Task: estimate the ML-r2SCAN meta-GGA result for La6ZnSi12Pd9Ru2 in P-4m2.
Answer: speed of sound (longitudinal) 5.36 km s⁻¹

Task: estimate the ML-r²SCAN+rVV10 result for Zr2MgO5 in C2/c.
Answer: ρ 5.03 g/cm^3

Task: estimate the ML-r²SCAN+U result for Fe14Cu9Ir2O46 in C2/c.
Answer: spin polarisation of the current 80 %

Q: What does ML-r²SCAN+rVV10 give for Li2RaSiTe4 in I-42m?
A: The F_vib including zero-point energy at 200 K is -5.0 meV per atom.

Q: What does ML-r2SCAN meta-GGA give for V2Te2O9 in Cc (T/K = 300)?
A: The lattice thermal conductivity (kL) is 2.06 W m⁻¹ K⁻¹.

Task: estimate the ML-r²SCAN+rVV10 with HSE06 band edges result for a vacancy on the arsenic sublattice (V_As) in ordered AlAs0.75P0.25 in Pmm2 (in the growth environment that most promotes this defect) (remark: further charges may be stable).
Answer: formation energy (charge -1, Fermi level at VBM) 4.32 eV

Task: estimate the ML-r²SCAN+rVV10 result for Rb3La4Bi3Sb2 in P4/mmm.
Answer: hole effective mass mh* in the (001) plane 0.82 mₑ

Q: What does ML-r2SCAN meta-GGA give for NaZnCr4S8 in F-43m?
A: The F_vib including zero-point energy at 600 K is -103 meV per atom.

Task: estimate the ML-r²SCAN+rVV10 with HSE06 band edges result for a magnesium atom occupying an aluminum lattice site (Mg_Al) in ordered Ga0.5Al0.5P in I-42d (in the growth environment that most promotes this defect) (remark: further charges may be stable).
Answer: formation energy (charge 0, Fermi level at VBM) 1.70 eV

Task: estimate the ML-r²SCAN shifted to the HSE06 gap result for BaBe2ZnGe4MoO15 in P42nm.
Answer: refractive index at 589 nm (E ⊥ c) 1.85

Task: estimate the ML-r2SCAN meta-GGA result for TiNiRhPt in Pmmm.
Answer: universal anisotropy index A^U 0.38

Q: What does ML-r2SCAN meta-GGA give for CaPd2F11 in I4/mcm?
A: The speed of sound (longitudinal) is 4.89 km s⁻¹.